* ScAuBaSe<sub>2</sub>S (Cmcm): ML-r²SCAN+rVV10, quasi-harmonic to first order mean linear thermal expansion coefficient at 300 K from r2SCAN 15.9 ppm/°C
* IrNi<sub>2</sub> (Cmcm): ML-r²SCAN, quasi-harmonic to first order mean linear thermal expansion coefficient at 300 K from r2SCAN 9.7 ppm/°C
* Mg6MnNi2Pt3 (R-3m): ML-DFT (r2SCAN) mean linear CTE at 300 K 13.7 ppm/°C
* Hf4In3Fe10Rh3C (I4/mcm): ML-DFT (r2SCAN) mean linear CTE at 300 K 9.9 ppm/°C
* InNi<sub>4</sub>Y<sub>2</sub>Ge<sub>3</sub> (P-4m2): ML-DFT (r2SCAN) mean linear CTE at 300 K 12.3 ppm/°C
* Ta<sub>2</sub>HgO<sub>6</sub> (Pbcn): ML-DFT (r2SCAN) mean linear CTE at 300 K 5.6 ppm/°C
* PdOs<sub>15</sub>Ge<sub>16</sub> (R3): ML-r²SCAN, quasi-harmonic to first order mean linear thermal expansion coefficient at 300 K from r2SCAN 5.4 ppm/°C
* CsSm6LuZnTe12 (P-31c): ML-r²SCAN+rVV10, quasi-harmonic to first order mean linear thermal expansion coefficient at 300 K from r2SCAN 13.8 ppm/°C